Approximate values from a learned model (not first-principles results):

We ran ML-r2SCAN+rVV10 on Bi3InSe6 in Cmc21 and found that its E_f is -0.43 eV atom⁻¹.

We ran ML-r2SCAN, quasi-harmonic to first order on La3Gd7Y5Mg14Ni7 in P-3m1 and found that its r²SCAN orientation-averaged coefficient of linear thermal expansion at room temperature is 13.7 ppm/°C.

When melt-quenched amorphous Si27.4Mg14.7O34.7N23.2 is calculated with an ML model of a learned potential, the density (d) is 2.76 g/cm^3.

We ran ML-DFT (r2SCAN) on HgSO4·H2O in C2/c (remark: without LO-TO splitting) and found that its top zone-centre optical mode is 3073 cm^-1.

When In3MoMg2 in P-3m1 is calculated with ML-DFT (r2SCAN), the shear modulus of elasticity is 35.3 GPa.

We ran ML-r2SCAN+rVV10 with HSE06 band edges on a Cd monovacancy (V_Cd) in Ag2CdGeTe3S in Cm (remark: further charges may be stable) and found that its (0/1-) level relative to the valence band maximum is 0.08 eV.

When Ag with Cr in solid solution (600 K) is calculated with ML-DFT (r2SCAN), the grain boundary segregation free energy is -0.04 eV.

We ran ML-DFT (r2SCAN) on crystalline Ti3SiC4 on amorphous HfSiO4 with 4.5 O/nm² between them (remark: a learned potential made the glass; this method failed a lab check) and found that its Φm,eff is 3.96 eV.